Surrogate-model predictions

ML-predicted HSE06 hybrid DFT gives a pair made of C incorporated on the O sublattice and a Be vacancy defect in wurtzite beryllia in P6₃mc (remark: shallow levels aren't counted) a (+3/+2) CTL above the VBM of 1.28 eV.

ML-estimated r2SCAN meta-GGA predicts that Cu migration by the interstitial mechanism in Al2O3 in C2/m (θ-phase, charge +2) has a migration barrier of 0.31 eV.

ML-HSE06 hybrid DFT predicts that a pair made of an O vacancy defect and the Mn interstitial in baddeleyite-type hafnium dioxide has a binding energy E_b ((Vac_{O}–Mnᵢ)⁺⁴ from Vac_{O}⁺² + Mnᵢ⁺², energy released on pairing) of -0.34 eV.

ML-predicted HSE06 hybrid DFT predicts that a pair made of As incorporated on the N sublattice and B incorporated on the Si sublattice in beta-silicon nitride has a binding energy E_b (E_F at midgap, energy released on pairing) of 0.8 eV.

ML-estimated HSE06 hybrid DFT predicts that a pair made of P incorporated on the N sublattice and the vanadium interstitial in hexagonal gallium(III) nitride (remark: shallow levels aren't counted) has a (+3/+2) CTL above the VBM of 1.33 eV.

surrogate r2SCAN meta-GGA gives C migration by the interstitial mechanism in ZnTe in F-43m (zinc-blende, charge 0) a migration barrier of 0.64 eV.

ML-HSE06 hybrid DFT gives Se on O's site next to W on Hf's site in HfZrO4 in Pc (an ordered alloy) a binding energy E_b ((Se_{O}–W_{Hf})⁰ from Se_{O}⁰ + W_{Hf}⁰, energy released on pairing) of 0.65 eV.

ML-predicted HSE06 hybrid DFT predicts that a pair made of Te incorporated on the As sublattice and the Cr interstitial in zinc-blende gallium(III) arsenide (remark: shallow levels aren't counted) has a (+2/+1) CTL below the CBM of 0.78 eV.

estimated HSE06 hybrid DFT predicts that Vac_{Si}-mediated Nb_{Si} diffusion in diamond-cubic silicon (charge state 0) has a migration barrier of 2.12 eV.

estimated r2SCAN meta-GGA predicts that Sb interstitial migration in zinc-blende cadmium telluride (charge state -1) has a migration barrier of 0.69 eV.

ML-HSE06 hybrid DFT predicts that a pair made of Si incorporated on the Al sublattice and the Cr interstitial in wurtzite aluminum nitride has a binding energy E_b ((Si_{Al}–Crᵢ)⁺² from Si_{Al}⁺¹ + Crᵢ⁺¹, energy released on pairing) of -0.48 eV.

ML-estimated HSE06 hybrid DFT gives interstitial F next to interstitial N in 4H-SiC in P63mc a binding energy E_b (E_F at midgap, energy released on pairing) of 1.2 eV.

ML-estimated HSE06 hybrid DFT gives a pair made of Al incorporated on the Sn sublattice and Ca incorporated on the Sn sublattice in rutile stannic oxide a binding energy E_b (neutral defects, energy released on pairing) of 1.18 eV.

ML-predicted HSE06 hybrid DFT gives a pair made of Ca incorporated on the Mo sublattice and Se incorporated on the S sublattice in molybdenite (molybdenum(IV) sulfide) in P6₃/mmc a binding energy E_b ((Ca_{Mo}–Se_{S})⁻² from Ca_{Mo}⁻² + Se_{S}⁰, energy released on pairing) of -0.05 eV.

estimated HSE06 hybrid DFT predicts that a pair made of Al incorporated on the Zr sublattice and Sb incorporated on the Zr sublattice in zirconium orthosilicate in I4₁/amd (remark: shallow levels aren't counted) has a (0/-2) CTL above the VBM of 4.44 eV.

estimated HSE06 hybrid DFT gives Ca on B's site next to Re on B's site in cubic BAs in F-43m (remark: shallow levels aren't counted) a (0/-1) CTL above the VBM of 1.55 eV.

ML-predicted HSE06 hybrid DFT gives a pair made of Be incorporated on the Si sublattice and the F interstitial in alpha-quartz silicon dioxide a binding energy E_b (neutral defects, energy released on pairing) of 1.95 eV.

ML-predicted HSE06 hybrid DFT gives a pair made of Cl incorporated on the O sublattice and Re incorporated on the Zr sublattice in baddeleyite (zirconium oxide) a binding energy E_b (E_F at the CBM, energy released on pairing) of 1.18 eV.

ML-estimated HSE06 hybrid DFT predicts that a pair made of the Cr interstitial and the H interstitial in α-stannous oxide has a binding energy E_b (neutral defects, energy released on pairing) of 0.54 eV.

ML-predicted HSE06 hybrid DFT gives a pair made of the Co interstitial and the Mn interstitial in diamond (carbon) (remark: shallow levels aren't counted) a (+1/0) CTL above the VBM of 3.43 eV.

ML-HSE06 hybrid DFT gives Al migration by the interstitial mechanism in HfSiO4 in I41/amd (zircon-type, charge -1) a migration barrier of 1.09 eV.

ML-estimated HSE06 hybrid DFT gives In on La's site next to Zr on Al's site in rhombohedral LaAlO3 in R-3c a binding energy E_b (E_F at midgap, energy released on pairing) of 0.21 eV.

ML-HSE06 hybrid DFT predicts that a pair made of In incorporated on the W sublattice and the Co interstitial in tungstenite (tungsten disulphide) in P6₃/mmc has a binding energy E_b ((In_{W}–Coᵢ)⁰ from In_{W}⁻¹ + Coᵢ⁺¹, energy released on pairing) of 0.61 eV.

ML-predicted HSE06 hybrid DFT gives a pair made of Ga on a lattice site and the Mn interstitial in alpha-germanium a binding energy E_b (E_F at the VBM, energy released on pairing) of 0.83 eV.